Estimates, from a fitted model

Each compound, then its ML-estimated refractive index
Ca3Al2Cs12O12 | 1.82
Y4H2SINO2 (P21/c) | 2.29
CTe2 | 2.89
Li2Mg2(WO4)3 | 1.86
ErScTeO6 | 1.94
SrTiSi2O7 (C2, no. 5) | 1.78
Ba5Zr2Ni3C6O24 | 1.82
Tm2C2O7 | 1.76